formula  space group  system  method  remark  result
SnO<sub>2</sub>(100)/Bi<sub>2</sub>O<sub>2</sub>Se(112) interface  -  -  ML-r2SCAN+rVV10 with HSE06 band edges  -  valence band offset E<sub>v</sub>(film) − E<sub>v</sub>(substrate) -2.63 eV
NaY<sub>2</sub>SiF<sub>11</sub>  No. 1  -  ML-r²SCAN  without LO-TO splitting  top zone-centre optical mode 746 1/cm
BaGeF<sub>6</sub>(10-10)/HfSe<sub>3</sub>(001) interface  -  -  ML-r2SCAN+rVV10 with HSE06 band edges  -  valence band offset E<sub>v</sub>(film) − E<sub>v</sub>(substrate) -5.03 eV
ordered GeTe<sub>0.25</sub>S<sub>0.75</sub>  No. 31  -  ML-HSE  -  estimated band gap E<sub>g</sub> 1.09 eV
In3Si5  Cmcm  -  ML-r²SCAN  -  plasma frequency ω<sub>p</sub> 4.30 eV
CaH<sub>2</sub>P<sub>2</sub>O<sub>7</sub>  No. 15  C<sub>O</sub> defect  ML-r2SCAN with HSE06 band edges  further charges may be stable  acceptor ionization energy (0/1−) 3.27 eV
YAlC  No. 129  (0 0 1) slab  ML-r²SCAN  -  work function Φ 3.29 eV
LaRu<sub>2</sub>(110)/SrTiN<sub>2</sub>(001) interface  -  -  ML-r2SCAN+rVV10 with HSE06 band edges  this method failed a lab check  n-type SBH 0.11 eV
InAs/Hg0.625Zn0.0625Cd0.3125Se on GaSb(001)  -  -  ML-HSE06+SOC  this method failed a lab check  conduction band offset E<sub>c</sub>(second layer) − E<sub>c</sub>(first layer) -0.28 eV
RbYMnRuO6  P21  (001) surface  ML-r2SCAN+U  -  ionization potential 2.16 eV
Ga(010) on BN(110) (zinc blende structure)  -  -  ML-r2SCAN+rVV10 with HSE06 band edges  -  n-type SBH 2.70 eV
Ba<sub>2</sub>MgH<sub>6</sub>  No. 164  (10-10) slab, from the bulk band edges  ML-HSE  -  ionization potential 3.49 eV
NbPt<sub>2</sub> contact on GaSb(110)  -  -  ML-r²SCAN  -  interface energy 0.61 J/m^2
NaBP2Se6  C2  -  ML-r2SCAN+rVV10  without LO-TO splitting  top zone-centre optical mode 629 1/cm
Cd<sub>2</sub>BeTe<sub>3</sub>  No. 36  -  ML-r²SCAN  -  electronic contribution to the dielectric constant from r2SCAN 7.37
In<sub>3</sub>Pd<sub>2</sub>Hg<sub>4</sub>  No. 12  -  ML-r²SCAN  -  bulk modulus 65 GPa
LiTiPaO<sub>5</sub>  No. 36  -  ML-r²SCAN  without LO-TO splitting  top zone-centre optical mode 816 1/cm
amorphous Sr74Al19Ca7 oxide  -  -  ML-r2SCAN with HSE06's shift  a learned potential made the glass; this method failed a lab check  estimated E<sub>Tauc</sub> 4.15 eV
VTeS  No. 12  (1 0 0) slab  ML-r2SCAN+rVV10  -  work function Φ 5.20 eV
MnTiO<sub>4</sub>  No. 18  -  ML-r²SCAN  -  static ε<sub>r</sub> 50.4
glassy Ni<sub>21</sub>Si<sub>25</sub>As<sub>15</sub>Se<sub>39</sub> (at.%)  -  -  ML-r2SCAN+D3  a learned potential made the glass  estimated E<sub>gap</sub> (excl. tail states) 1.78 eV
ZrMnSn  No. 194  (10-13) slab  ML-r²SCAN  -  surface energy 1.40 J/m^2
Sn<sub>9</sub>O<sub>14</sub>  No. 13  -  ML-r2SCAN+rVV10  -  hole effective mass 1.62 m0
Nb3In on 6H-SiC(000-1)  -  -  ML-r2SCAN with HSE06 band edges  this method failed a lab check  n-type SBH 1.55 eV